Estimates, from a fitted model

Columns: ML-estimated fusion temperature [K]; ML-estimated shear modulus [GPa]; ML-estimated bulk modulus [GPa]; ML-estimated Debye temperature [kelvin]; ML-estimated heat of formation [eV/atom]
Cs6La2I9Br3 = 927, 5.3, 10.8, 100, -1.88
Pr2GeCl2 = 1392, 20.1, 38.0, 220, -1.92
Sr2Mn(BO2)6 (space group R-3) = 1271, 38.1, 72, 470, -2.83
Ge18Ni11 = 1034, 53, 132, 350, -0.24
potassium calcium bromide (KCaBr3) = 916, 9.7, 18.5, 180, -2.27
P2Te3 = 642, 17.2, 27.5, 180, 0.04
MnGeSi = 1169, 79, 120, 490, -0.15
Zn2O = 1158, 25.4, 79, 290, -0.97